Surrogate-model predictions

Task: estimate the ML-estimated r²SCAN result for diffusion of hafnium-site indium via hafnium vacancies in monoclinic HfO₂ (q = -5).
Answer: migration barrier 2.47 eV